Estimates, from a fitted model

ML-estimated total thermal conductivity [W/m·K]:
S$_3$TlV | 0.73
CsNdMo2O8 [Pbca] | 1.78
Na$_{0.19}$K$_{0.81}$AsSe$_2$ | 0.78
SbAuS2 | 0.98
Fe$_3$O$_9$Ru$_2$Ta | 3.26
NiIr | 79
AgBiSe0.5Te0.5O [P4/nmm] | 0.51
Ag$_2$HfHgS$_4$ | 0.477
CoSbY | 2.45
BeSb | 14.8
K2ZrTeO6 | 6.4
GdNiSi | 9.3
K$_2$Se$_2$Sr | 2.40
Sb2Pd0.95Ni0.05S6 [C2/m] | 3.83
Ca9Ga9P4Sb11 | 1.63
CuP3 | 6.4
F$_3$LiZn [Pm$\bar{3}$m] | 4.14
Sr$_{1.008}$Mg$_{0.984}$Fe$_{0.005}$Mn$_{0.0006}$Pr$_{0.0024}$C$_2$O$_6$ | 3.64
Ag$_{15}$FeRb$_3$S$_{10}$ | 0.313
CoEuO$_6$Zr$_2$ | 2.49
Br$_4$CuLi$_2$ | 1.21
BiCaFPbS$_3$ | 0.92
Cr2SnS5 | 2.36
LiY$_{0.92}$Er$_{0.08}$F$_4$ | 4.87
GeInS$_3$ | 1.89
Be$_3$Mg$_4$N$_{10}$Sn$_3$Zn$_2$ | 5.0
Cl$_8$Cu$_2$Pt | 1.28
Cd$_3$OSn | 12.4
Rb$_2$Te$_{0.3}$S$_{2.7}$ | 0.60
CrCsLiO$_4$ | 1.57
PMn$_{0.7}$Fe$_{0.53}$Te$_3$ [P2$_1$/m] | 1.87
Na(H3PO4)(HSeO4) | 1.10